formula  symmetry  case  functional  remark  result
sinoite-type Si₂N₂O(110) covered by Ir(111)  -  -  ML-r2SCAN+rVV10 with HSE06 band edges  -  electron barrier 4.56 eV
SrMn2Sb2  I4/mmm  -  ML-r2SCAN+rVV10  -  electron effective mass 0.56 electron masses
rhombohedral CaBa(CO₃)₂  #148  vacant oxygen site (Va_O)  ML-DD-RSH-CAM  further charges may be stable  transition level above valence band (0/-1) 7.70 eV
monoclinic Nb₂Cr₂C₃  #12  (100) facet  ML-GGA-PBEsol  -  work function 4.97 eV
amorphous S71Al17Mg12 oxide  -  -  an ML model of a learned potential  -  density 2.80 g/cm³
Mo-terminated A15-type Mo₃Si(110) covered by Au(111)  -  -  ML-r2SCAN+rVV10  this method failed a lab check  work of separation 3.45 J/m²
monoclinic KTlPtF₆  #12  -  ML-r2SCAN meta-GGA  without LO-TO splitting  highest zone-center phonon 584 cm⁻¹
monoclinic Zn(BF₄)₂ (zinc fluoborate)  #15  -  ML-HSE06 hybrid DFT  -  predicted band gap 9.28 eV
Cu6TaO8Cl  Fm-3m  -  ML-r2SCAN+U  -  formation energy -1.33 eV per atom
orthorhombic CuGa₂O₄ (copper(II) gallate)  #74  -  ML-r2SCAN+U  without LO-TO splitting  highest zone-center phonon 714 cm⁻¹
amorphous Ge35Te41Se24  -  -  ML-r2SCAN+rVV10  a learned potential made the glass  density 5.01 g/cm³
a-Ga₉₂Al₅Ge₃ (at.%)  -  -  ML-r2SCAN with HSE06's shift  a learned potential made the glass; this method failed a lab check  predicted Tauc gap 1.18 eV
orthorhombic ZrO(CO₃) (zirconium oxycarbonate)  #61  (111) facet  ML-r2SCAN meta-GGA  -  ionization energy 7.43 eV
Nb₂PtSe₆ bilayer  -  -  ML-r2SCAN+rVV10  this method failed a lab check  work of separation 0.354 J/m²
tetragonal MgSnAs₂  #115  -  ML-r2SCAN meta-GGA  -  static dielectric constant 12.7
rhombohedral SrLa₆NpSiO₁₅  #146  -  ML-r2SCAN meta-GGA  -  shear modulus 45.9 GPa
orthorhombic Y₃Ni₂P₂  #57  (010) facet  ML-r2SCAN meta-GGA  -  surface energy 1.38 J/m²
film of LiCl(100) on Sr₂NI(112̄0), lattice match 2  -  -  ML-r2SCAN+rVV10 with HSE06 band edges  -  valence offset (film less substrate) -3.45 eV
orthorhombic BaYAuTe₂Se  #63  -  ML-HSE06 with spin-orbit coupling where it matters, averaged at 300 K, over all directions  -  mean hole mass in HSE06 0.38 mₑ
orthorhombic AgBiTeSe  #33  -  ML-r2SCAN+rVV10  -  shear modulus 13.1 GPa
amorphous Ti79Zr13S8 oxide  -  -  ML-r2SCAN+rVV10  a learned potential made the glass  density 4.03 g/cm³
La3CuSnSe7  P63  Sb on Sn's site, in the growth that favours it most  ML-r2SCAN+rVV10 with HSE06 band edges  further charges may be stable  formation energy with Fermi level in mid gap 0.57 eV
glassy TiO₂–Ta₂O₅–Nb₂O₅–BaO (74.7 mol% TiO₂, 15.7 mol% Ta₂O₅, 4.8 mol% Nb₂O₅, 4.8 mol% BaO)  -  -  ML-r2SCAN with HSE06's shift  a learned potential made the glass; this method failed a lab check  predicted Tauc gap 4.14 eV
rhombohedral La₃Ge₄Li  #166  (101̄4) facet  ML-r2SCAN meta-GGA  -  work function 3.24 eV
trigonal CaZn₂Sb₂  #164  vacant zinc site (Va_Zn)  ML-HSE06 hybrid DFT  further charges may be stable  transition level above valence band (0/-1) 0.00 eV
In₀.₃₁₂₅Ga₀.₆₈₇₅As₀.₃₇₅P₀.₆₂₅/GaP₀.₁₈₇₅As₀.₈₁₂₅ grown on AlP₀.₅Sb₀.₅(001)  -  -  ML-HSE06 with spin–orbit coupling  this method failed a lab check  hole barrier from the first layer into the second -0.20 eV
Bi  R-3m  dilute Y solute  ML-r2SCAN+rVV10  -  heat of solution from its element -0.85 eV
triclinic C₈H₁₀F₃N₃O₃  #2  -  ML-r2SCAN+rVV10  -  formation energy -0.59 eV per atom
LiLa3GeS7  P63  La on Ge's site  ML-HSE06 hybrid DFT  further charges may be stable  transition level above valence band (0/-1) 0.56 eV
interface between ScNi and InAlP₂(110)  -  -  ML-r2SCAN meta-GGA  -  interface energy -0.90 J/m²
triclinic Li₂HfVP₂O₈  #1  -  ML-r2SCAN meta-GGA  -  electronic permittivity 3.34
Ca3AlCu2Ge5  P-62m  -  ML-r2SCAN meta-GGA  -  predicted band gap 0.00 eV